crystal; space group; system; method; remark; result
RuFeCo3B; P6/mmm; -; ML-PBEsol; -; bulk resistivity at room temperature 46.2 μΩ-cm
Ag4Ni5O10; P63/mmc; -; ML-SCAN; -; estimated electronic band gap 0.00 eV
Ca3Ti2O6; C2; -; ML-HSE06; -; estimated electronic band gap 1.50 eV
Sr2AuSn3; Cm; -; ML-r²SCAN; -; E_f -0.64 eV/atom
ZnCd2As6P; P-4m2; -; ML-r2SCAN+rVV10; without LO-TO splitting; highest phonon wavenumber at q = 0 (without LO–TO splitting) 357 cm^-1
Nb4O5; Cmmm; -; ML-r²SCAN; -; plasma frequency 3.10 eV
interface of SrTiO3 with KTa0.75Nb0.25O3, coherently strained to (001)-oriented BiScO3; -; -; an ML model of a dielectric-dependent hybrid with spin–orbit coupling; this method failed a lab check; conduction band discontinuity ΔEc (positive if higher in KTa0.75Nb0.25O3) -0.24 eV
amorphous Si94Fe6 oxynitride with 44% N; -; -; ML-r²SCAN; a learned potential made the glass; static k value 6.23
Ti4CAs3; I4/mmm; -; ML-r²SCAN; -; B0 143 GPa
Mo(110)/1L HfS2; -; -; ML-r2SCAN+rVV10; -; work of adhesion W_adh for rigid separation 2.07 J/m^2
YMg6Ag4; P-6m2; -; ML-r2SCAN+rVV10; -; plasma frequency 5.20 eV
Fe46Co20B18Ge16 glass; -; -; ML-r²SCAN; a learned potential made the glass; formation energy 0.02 eV/atom
Sn(100)/1L SnSe; -; -; ML-r2SCAN+rVV10 with HSE06 band edges; this method failed a lab check; n-SBH 0.72 eV
Sr2CdGe3; Fmmm; Cd_Ge–Ge_Cd double antisite, charge: 0; ML-r²SCAN; -; formation energy of a close antisite pair 0.42 eV
R-3m Bi2Te3(0001) on Pnnm OsSb2(010); -; -; ML-r2SCAN+rVV10 with HSE06 band edges; -; valence band discontinuity ΔEv (positive if higher in Bi2Te3) 0.05 eV
Al68H32 glass (ρ = 1.760 g/cm³); -; -; ML-r2SCAN+rVV10; a learned potential made the glass; formation energy -0.02 eV/atom